# Properties predicted by machine learning for possibly hypothetical materials (not calculations)

ML-r2SCAN with HSE06's shift run on Ge0.16As0.3P0.07Te0.47 glass (remark: a learned potential made the glass; this method failed a lab check) finished: predicted Tauc gap = 0.62 eV
ML-r2SCAN with HSE06's shift run on Al0.29Si0.27Te0.44 glass (remark: a learned potential made the glass; this method failed a lab check) finished: predicted Tauc gap = 1.27 eV
ML-r2SCAN with HSE06's shift run on Ge0.29Sb0.49Se0.22 glass (remark: a learned potential made the glass; this method failed a lab check) finished: predicted Tauc gap = 0.27 eV
ML-r2SCAN with HSE06's shift run on Si0.56Ti0.44O2 glass (remark: a learned potential made the glass; this method failed a lab check) finished: predicted Tauc gap = 4.60 eV
ML-r2SCAN with HSE06's shift run on Bi0.71Nb0.14Si0.1Hf0.05O1.715 glass (remark: a learned potential made the glass; this method failed a lab check) finished: predicted Tauc gap = 3.51 eV
ML-r2SCAN with HSE06's shift run on amorphous As17Ge29Se54 (remark: a learned potential made the glass; this method failed a lab check) finished: predicted Tauc gap = 1.33 eV
ML-r2SCAN with HSE06's shift run on Al0.45Y0.29Si0.26O1.63 glass (remark: a learned potential made the glass; this method failed a lab check) finished: predicted Tauc gap = 6.16 eV
ML-r2SCAN with HSE06's shift run on amorphous As29In36Se35 (remark: a learned potential made the glass; this method failed a lab check) finished: predicted Tauc gap = 0.78 eV
ML-r2SCAN with HSE06's shift run on amorphous Hf79Si16Al5 oxynitride with 44% N (remark: a learned potential made the glass; this method failed a lab check) finished: predicted Tauc gap = 3.57 eV
ML-r2SCAN with HSE06's shift run on Y0.7Hf0.22Nb0.08O1.69 glass (remark: a learned potential made the glass; this method failed a lab check) finished: predicted Tauc gap = 4.70 eV
ML-r2SCAN with HSE06's shift run on Ca0.54La0.33Pb0.13O1.165 glass (remark: a learned potential made the glass; this method failed a lab check) finished: predicted Tauc gap = 3.29 eV
ML-r2SCAN with HSE06's shift run on Ag0.19Se0.47S0.34 glass (remark: a learned potential made the glass; this method failed a lab check) finished: predicted Tauc gap = 0.87 eV
ML-r2SCAN with HSE06's shift run on amorphous Zr82Ti18 oxide (remark: a learned potential made the glass; this method failed a lab check) finished: predicted Tauc gap = 4.44 eV
ML-r2SCAN with HSE06's shift run on Ag0.11Te0.08Se0.81 glass (remark: a learned potential made the glass; this method failed a lab check) finished: predicted Tauc gap = 0.84 eV
ML-r2SCAN with HSE06's shift run on Zr0.28Ti0.25Si0.25Hf0.22O2 glass (remark: a learned potential made the glass; this method failed a lab check) finished: predicted Tauc gap = 4.46 eV
ML-r2SCAN with HSE06's shift run on amorphous Si57Lu31Hf12 oxide (remark: a learned potential made the glass; this method failed a lab check) finished: predicted Tauc gap = 6.18 eV